{"compound": "amorphous Nb0.9Ti0.1O2.45 on 4H-SiC", "method": "ML-r2SCAN with hybrid band edges", "remark": "a learned potential made the glass; this method failed a lab check", "electron tunneling barrier [eV]": -0.20}
{"compound": "a-Ti0.84Ta0.16O1.411N0.446", "method": "ML-r2SCAN with HSE06's shift", "remark": "a learned potential made the glass; this method failed a lab check", "estimated E_g (Tauc) [eV]": 3.28}
{"compound": "hexagonal BiAu2Sr2As", "space_group": "P-6m2", "method": "ML-r2SCAN+rVV10", "bulk modulus [GPa]": 56}
{"compound": "amorphous 51.9MgO-37.6SrO-10.5B2O3 (mol%)", "method": "ML-r2SCAN+rVV10", "remark": "a learned potential made the glass", "formation energy relative to the pure elements [eV atom⁻¹]": -2.95}
{"compound": "MoAl5 on O-terminated diamond(001)", "method": "ML-DFT (r2SCAN)", "interface energy per unit area [J m-2]": -4.03}
{"compound": "a-C45B32N16Hf7 (density 2.803 g/cm³)", "method": "ML-r2SCAN+rVV10", "remark": "a learned potential made the glass", "formation energy relative to the pure elements [eV atom⁻¹]": -0.04}
{"compound": "TiAl (101) on top of quartz-type GeO2 (0001)", "method": "ML-r2SCAN+rVV10 with HSE06 band edges", "electron injection barrier [eV]": 0.61}
{"compound": "SrZr2O5", "space_group": "P21/c", "system": "(100) surface", "method": "ML-DFT (r2SCAN)", "surface formation energy [J m-2]": 0.94}
{"compound": "LaHfSbO6", "space_group": "P-1", "method": "ML-r2SCAN+rVV10", "modulus of rigidity (G) [GPa]": 58}
{"compound": "Zn (0001) on top of LaInO3 (010)", "method": "ML-r2SCAN+rVV10", "remark": "this method failed a lab check", "W_sep [J m-2]": 1.84}
{"compound": "orthorhombic YF3 (010)/hexagonal TaTe2 (0001) stack, lattice match 2", "method": "ML-r2SCAN+rVV10", "remark": "this method failed a lab check", "W_sep [J m-2]": 0.28}
{"compound": "sinhalite (AlMgBO4)", "method": "ML-r2SCAN+rVV10", "m_e* [m0]": 0.46}